Surrogate-model predictions

At the ML-predicted r²SCAN+rVV10 level, Al3Sc(111) on V-ended V3Si(001) (A15 structure) (remark: this method has passed no lab check, and failed one on pairs that react) shows a work of separation W_sep of 3.26 J/m2. According to ML-predicted r²SCAN+rVV10, Ti(0001) on NiSi(111) (MnP structure) (remark: this method has passed no lab check, and failed one on pairs that react) has a work of separation W_sep of 4.61 J/m2. At the ML-predicted r²SCAN+rVV10 level, Pnnm PtGe2(101) on P4/mbm Ta3B2(100) shows a work of separation W_sep of 3.8 J/m2. According to ML-predicted r²SCAN+rVV10, AlGaN₂(100) [wurtzite (11-20)] on SrTiO₃(110) has a work of separation W_sep of 2.1 J/m2. According to ML-predicted r²SCAN+rVV10, ScRh₃(111) on MgO₂H₂(0001) (remark: this method failed a lab check: work of separation) has a work of separation W_sep of 0.87 J/m2. According to ML-predicted r²SCAN+rVV10, Cr(110) on MoC(10-10) has a work of separation W_sep of 5.82 J/m2. According to ML-predicted r²SCAN+rVV10, NbIr(100) on GeS(100) (remark: this method failed a lab check: work of separation) has a work of separation W_sep of 3.17 J/m2. According to ML-predicted r²SCAN+rVV10, P63/mmc Co(0001) on P42/mnm MgH2(110) (remark: this method failed a lab check: work of separation) has a work of separation W_sep of 1.99 J/m2. According to ML-predicted r²SCAN+rVV10, CrB₄(100) on FePt(001) has a work of separation W_sep of 6.66 J/m2. At the ML-predicted r²SCAN+rVV10 level, ScAl₃(100) on SrNbO₃(010) shows a work of separation W_sep of 2.26 J/m2. At the ML-predicted r²SCAN+rVV10 level, LuRh₂(100) on NiSi(001) shows a work of separation W_sep of 4.53 J/m2. At the ML-predicted r²SCAN+rVV10 level, Nd₂O₃(0001) on Sc₂S₃(001) shows a work of separation W_sep of 0.92 J/m2.